# Values estimated by a neural network for known or invented materials (not simulated directly)

Crystal & Symmetry & Case & Functional & Remark & Result \\
\hline
β-Al0.5In0.25Ga1.25O3/β-AlIn0.25Ga0.75O3 on β-Al1.25In0.25Ga0.5O3(010) & - & - & an ML model of a dielectric-dependent hybrid + SOC & this method failed a lab check & valence band step from β-AlIn0.25Ga0.75O3 to β-Al0.5In0.25Ga1.25O3 0.20 eV \\
trigonal Ga2Ca2SeS4 & P-3m1 & - & ML-r²SCAN and r²SCAN+rVV10 & - & ε(0) 9.7 \\
amorphous Si32In30Sn21Co17 oxide & - & - & ML-r²SCAN+rVV10 & a learned potential made the glass & energy of formation from the elements -2.18 eV atom⁻¹ \\
tetragonal CuCr8Zn4Al3Y4 & P4/mmm & - & ML-DFT-r2SCAN & - & unscreened plasma frequency 2.22 eV \\
monoclinic C11H22INO2 & P21 & - & ML-r²SCAN+rVV10 & - & formation energy from the elements -0.25 eV atom⁻¹ \\
amorphous 50.4In2O3-37.6BaO-12ZnO (mol%) & - & - & ML-r²SCAN+rVV10 & a learned potential made the glass & elastic modulus 74 GPa \\
a-HfSiO4 with a crystalline MoScN2 overlayer, with 2 interfacial O atoms per nm² & - & - & ML-DFT-r2SCAN & a learned potential made the glass & work of separation W_sep without relaxation 2.49 J/m² \\
triclinic Be2VP2O8 & P-1 & - & ML-r²SCAN+U+rVV10 and HSE06 & - & ε(0) 5.49 \\
Li (110) on corundum-structured Al2O3 (01−12) & - & - & ML-r²SCAN+rVV10 with HSE06 band edges & - & n-type Schottky barrier 2.82 eV \\
amorphous 90.1WO3-9.9Nb2O5 (mol%) & - & - & ML-r²SCAN+rVV10 & a learned potential made the glass & energy of formation from the elements -2.28 eV atom⁻¹ \\
a-SiO2 with an AlFe overlayer & - & - & ML-DFT-r2SCAN & a learned potential made the glass & work of separation W_sep without relaxation 0.70 J/m² \\
amorphous Zn67In19Zr14 oxide & - & - & ML-r²SCAN+rVV10 & a learned potential made the glass & energy of formation from the elements -1.97 eV atom⁻¹ \\
I41/a SrZnF4(001) on P42/mnm TiO2(101) & - & - & ML-r²SCAN+rVV10 with HSE06 band edges & - & valence band step from TiO2 to SrZnF4 -2.90 eV \\
hexagonal K3Ta3O12B2 & P-62m & - & ML-r²SCANh & - & high-frequency dielectric constant 3.73 \\
tetragonal Ir2RhCo & P4/mmm & - & ML-DFT-r2SCAN & - & predicted band gap 0.00 eV \\
monoclinic Y19Sc6 & C2/m & - & ML-DFT-r2SCAN & - & predicted band gap 0.00 eV \\
orthorhombic Bi4TlNa(111) & Cmcm & - & ML-r²SCAN+rVV10 & - & electron work function 3.76 eV \\
Al (111) on AlPO4 (10−12) & - & - & ML-r²SCAN+rVV10 & this method failed a lab check & ideal work of separation (W_sep) 0.46 J/m² \\
Zr3TiN4 & I4/mmm & (210) surface & ML-DFT-r2SCAN & - & γ_surf 1.78 J/m² \\
Cmc21 Ca3Ti2O7(100) on I4/mmm Ca4P2O(001) & - & - & ML-r²SCAN+rVV10 with HSE06 band edges & - & valence band step from Ca4P2O to Ca3Ti2O7 -2.85 eV \\
hexagonal Th10H8N4I4 & P-62m & - & ML-DFT-HSE06 & - & predicted band gap 0.00 eV \\
tetragonal Ag3Ni2As5 & P4mm & - & ML-r²SCAN+rVV10 & - & bulk modulus K 96 GPa \\
NiGa on top of 4H-SiC (0001) & - & - & ML-DFT-r2SCAN & - & interface energy 1.63 J/m² \\
monoclinic BeMn2F6 & C2/m & - & ML-DFT-HSE06 & - & predicted band gap 5.52 eV \\